# Properties predicted by machine learning for possibly hypothetical materials (not calculations)

hexagonal NbN(101̄0) contact on CrN(100) | ML-r2SCAN+rVV10 with HSE06 band edges (remark: this method failed a lab check) | n-SBH 0.7 eV
a-Nb₀.₆₉Si₀.₃₁O₂.₃₄₅ | ML-r2SCAN+rVV10 (remark: a learned potential made the glass) | per-atom formation energy -2.9 eV atom⁻¹
a-Sb₄Se₂₆Te₇₀ | ML-r2SCAN+rVV10 (remark: a learned potential made the glass) | Young's modulus 18 GPa
Cs₂HfW₃O₁₂ (C2) | ML-r2SCANh | high-frequency relative permittivity 4.0
YbCo₃P₂ (Pmmn), V_P× center, at the P-rich extreme | ML-DFT-r2SCAN | formation energy E_f 3.7 eV
AgTaO₃/Sr₀.₅Pb₀.₅Zr₀.₂₅Ti₀.₇₅O₃, pseudomorphic on KNb₀.₇₅Sb₀.₂₅O₃(001) | an ML model of a dielectric-dependent hybrid + spin-orbit coupling (remark: this method failed a lab check) | valence band offset ΔEv (positive if lower in the second layer) -0.4 eV
trigonal La₂O₃(0001)/ZnSnF₆(011̄2), coincidence cell 2 | ML-r2SCAN+rVV10 (remark: this method failed a lab check) | ideal work of separation (W_sep) 0.7 J/m^2
Cu₃AgP₈(1 0 1̄) surface (Pc) | ML-DFT-r2SCAN | IP 4.8 eV